Machine-learning estimates, not calculations

[ML-DFT-HSE06] 4H-SiC (space group P63mc), Ag on Si's site next to B on Si's site (remark: shallow levels aren't counted): (4-/3-) transition level above the valence band = 3.06 eV
[ML-predicted DFT-HSE06] m-HfO₂, Be_Hf–Li_Hf complex (remark: shallow levels aren't counted): (-/0) acceptor level above the valence band = 1.04 eV
[estimated DFT-HSE06] c-In₂O₃, Crᵢ–Hᵢ complex (remark: shallow levels aren't counted): (3+/4+) transition level above the valence band = 0.93 eV
[ML-DFT-HSE06] wurtzite ZnO, F_O–Beᵢ complex (remark: shallow levels aren't counted): (+/3+) transition level above the valence band = 2.22 eV